crystal  space group  functional  remark  result
monoclinic Rb$_{2}$Ti$_{4}$O$_{9}$  P2$_{1}$/m, monoclinic  ML-r²SCAN+U  -  estimated E$_{gap}$ 3.74 eV
cubic Mg$_{5}$Zn$_{4}$NiBi$_{2}$  F$\bar{4}$3m, cubic  ML-r2SCAN meta-GGA  -  heat of formation -0.07 eV atom⁻¹
beryllium selenide (110) covered by Ba$_{2}$TiSi$_{2}$O$_{8}$(110)  -  ML-r²SCAN+rVV10  this method failed a lab check  W$_{sep}$ 0.96 J/m2
trigonal LiBa$_{4}$MnWTeO$_{12}$  P3m1, trigonal  ML-r2SCAN meta-GGA  -  shear modulus μ 50 GPa